Calculated results with some random noise added

compound	space group	case	theory	remark	result
InGaZnO4	P2/m	first-neighbour pair formed by one Al atom in place of a host Zn atom and the V_In defect, an ordered alloy	approximate HSE06	Al_Zn–v_In(0) can rearrange into a lower defect; Al_Zn–v_In can rearrange into a lower defect; the host may rearrange around v_In(0)	charge-neutral pair binding energy 2.11 eV
β-Ga2O3	-	single Sn atom replacing Ga immediately neighbouring the Sn-on-Ga substitution	approximate HSE06	-	binding energy, neutral complex from neutral partners -0.56 eV
polar orthorhombic HfO2	-	Zr in place of one Hf atom beside a F atom occupying an O site	approximate HSE06	-	pair binding energy at total charge +1 0.08 eV
4H-SiC	P63mc	S replacing a C atom paired with a vacant C site	approximate HSE06	-	Fermi-level-dependent binding energy at mid-gap 1.14 eV